{"compound": "Ag₂CdTiS₄ (silver cadmium titanium sulfide)", "space_group": "I4̄2m", "method": "ML-r²SCAN", "mean electron effective mass [m_e]": 1.02}
{"compound": "Gd₇LuTeO₁₅", "space_group": "P4/nmm", "method": "ML-r²SCAN", "mean electron effective mass [m_e]": 0.75}
{"compound": "SrGeCoVO6", "space_group": "Cm", "method": "ML-r2SCAN+U", "mean electron effective mass [m_e]": 8.8}
{"compound": "C₁₂H₃₄F₂N₂O₂", "space_group": "P1̄", "method": "ML-r2SCAN+rVV10", "mean electron effective mass [m_e]": 1.35}
{"compound": "Fr₂KNiF₆ (francium potassium nickel fluoride)", "space_group": "I4/mmm", "method": "ML-r2SCAN+U", "mean electron effective mass [m_e]": 6.0}
{"compound": "Cs3KSn2Br4F8", "space_group": "P-1", "method": "ML-r2SCAN+rVV10", "mean electron effective mass [m_e]": 0.70}
{"compound": "RaSrSiS₄", "space_group": "P2₁/m", "method": "ML-r2SCAN+rVV10", "mean electron effective mass [m_e]": 0.77}
{"compound": "Ca2LaYAg2Se3S3", "space_group": "I-4m2", "method": "ML-r²SCAN", "mean electron effective mass [m_e]": 0.63}
{"compound": "Na2SrPbCl6", "space_group": "R3", "method": "ML-r2SCAN+rVV10", "mean electron effective mass [m_e]": 1.74}
{"compound": "CsK₂Ta₂VAg₆S₁₂", "space_group": "P2₁/c", "method": "ML-r2SCAN+rVV10", "mean electron effective mass [m_e]": 7.9}
{"compound": "Hf2CoIrSb2", "space_group": "P6222", "method": "ML-r²SCAN", "mean electron effective mass [m_e]": 1.46}
{"compound": "Ta₃O₇F", "space_group": "Cmcm", "method": "ML-r²SCAN", "mean electron effective mass [m_e]": 0.74}